- junction between β-In0.25Al1.75O3 and β-AlIn0.5Ga0.5O3 on a (−201) β-Al0.25Ga1.75O3 substrate: an ML model of a dielectric-dependent hybrid + SOC (remark: this method failed a lab check) hole barrier from the first layer into the second -0.50 eV
- HfMg2NaZr2(20-21) slab (P-6m2): ML-RPBE adsorption energy of N by RPBE -2.38 eV
- Ag3Cr4SSb4Se11 (Cmcm): ML-DFT (r2SCAN) formation energy -0.48 eV/atom
- silicon tantalum oxynitride glass (Si₀.₉₇Ta₀.₀₃O₁.₈₃₉N₀.₁₁₇): an ML model of a learned potential density 2.43 g/cm³